Machine-learning estimates for known or invented materials.

We ran ML-r2SCAN with HSE06 band edges on LaPt5 on a c-BN(001) substrate (remark: this method failed a lab check) and found that its electron barrier is 4.01 eV. We ran ML-r2SCAN with HSE06 band edges on YRh2 on Ge(110) (remark: this method failed a lab check) and found that its electron barrier is 0.51 eV. We ran ML-r2SCAN with HSE06 band edges on lanthanum dihydride on a zinc oxide (10-10) substrate (remark: this method failed a lab check) and found that its electron barrier is -0.27 eV. When MoAl5 on GaAs(001) is calculated with ML-r2SCAN with HSE06 band edges (remark: this method failed a lab check), the electron barrier is 0.49 eV.